Surrogate-model predictions for known or invented materials.

crystal, functional, remark, ideal work of separation [J/m²]
Pnna GeAsSe(001) on I4/mmm Ba2ZrO4(001), ML-r2SCAN+rVV10, this method failed a lab check, 0.32
TiSi₂(021) [Cmcm]/cubic LuS(100), ML-r2SCAN+rVV10, this method failed a lab check, 1.67
orthorhombic BaCl₂(001)/HfO₂(011) [Pbca], ML-r2SCAN+rVV10, this method failed a lab check, 0.97
P42/mnm MoO2(100) on P4/nmm PrOI(001), ML-r2SCAN+rVV10, this method failed a lab check, 0.15